Values estimated by a neural network (not simulated directly)

ML-HSE06 with spin–orbit coupling gives ZnS0.25Se0.6875Te0.0625/Si0.9375Ge0.0625 on Si0.75Ge0.25(110) (remark: this method failed a lab check) a hole barrier from the first layer into the second of -0.63 eV.
ML-HSE06 with spin–orbit coupling gives AlAs0.75Sb0.25/In0.4375Al0.5625As on InP(001) (remark: this method failed a lab check) a hole barrier from the first layer into the second of 0.14 eV.
ML-HSE06 with spin–orbit coupling predicts that the InGaAs (In fraction 0.5)/InGaP (In fraction 0.6875) interface, pseudomorphic on GaSb(001) (remark: this method failed a lab check) has a hole barrier from the first layer into the second of 0.25 eV.
ML-HSE06 with spin–orbit coupling gives In0.9375Ga0.0625As/In0.4375Al0.4375Ga0.125As on In0.75Al0.25As(001) (remark: this method failed a lab check) a hole barrier from the first layer into the second of 0.20 eV.